Q: What does ML-r2SCAN+rVV10 with HSE06 band edges give for R-3m BaTiF6(01-12) on Pnma LaInO3(100)?
A: The valence offset (film less substrate) is -3.49 eV.

Q: What does ML-r2SCAN give for amorphous SiO2/HfO2 with an oxide layer of 50% Gd and 50% Yb (remark: a learned potential made the glass; this method failed a lab check; the HfO2 is largely crystalline)?
A: The threshold shift is -0.374 V.

Task: estimate the ML-r2SCAN result for Mg2HgAs2 (Ibca).
Answer: hole mass 0.46 m_e

Q: What does ML-r2SCAN+rVV10 with HSE06 band edges give for a film of LaSb(100) on Si(110) (remark: this method failed a lab check)?
A: The electron barrier is 0.54 eV.

Q: What does ML-r2SCAN+rVV10 give for Bi3SbTe2 (Immm)?
A: The bulk modulus is 52 GPa.

Q: What does ML-r2SCAN give for the (100) surface of CsBePO3F2 (P213)?
A: The surface energy is 0.32 J/m2.

Task: estimate the ML-r2SCAN+rVV10 result for amorphous Si₂₇.₇Zr₇.₃Al₅.₇O₂₀.₁N₃₉.₁ (remark: a learned potential made the glass).
Answer: Young's modulus 178 GPa

Task: estimate the ML-r2SCAN result for TaAlCr14C8N8 (C2) (remark: without LO-TO splitting).
Answer: highest zone-center phonon 848 cm-1

Task: estimate the ML-r2SCAN result for KTa2TiAlN6 (P4/nmm).
Answer: hole mass 0.72 m_e

Task: estimate the ML-r2SCAN result for Y2ZrFe2Co4Pd12 (P3m1).
Answer: formation energy -0.38 eV/atom

Task: estimate the ML-r2SCAN result for MgTa2O6 (Pbcn).
Answer: mean linear thermal expansion at 300 K 5.7 ppm/K

Q: What does ML-HSE06 + spin-orbit coupling give for the junction between AlSb0.5As0.5 and AlAs, pseudomorphic on In0.625Al0.375As(001) (remark: this method failed a lab check)?
A: The hole barrier from the first layer into the second is 0.32 eV.

Task: estimate the ML-r2SCAN+rVV10 with HSE06 band edges result for a Pt(110) contact to 1L-BiOI (remark: this method failed a lab check).
Answer: electron barrier -0.31 eV

Task: estimate the ML-r2SCAN+rVV10 result for amorphous Sn₁₅.₈Al₁₄.₇In₆.₃O₆₃.₂ (remark: a learned potential made the glass).
Answer: density 5.55 g/cm³

Q: What does ML-HSE06 give for AlP3N6 (Ia-3)?
A: The electronic permittivity is 4.69.

Task: estimate the ML-r2SCAN+rVV10 with HSE06 band edges result for the interface between Ni(111) and Mg-ended KMgF3(001).
Answer: electron barrier 4.71 eV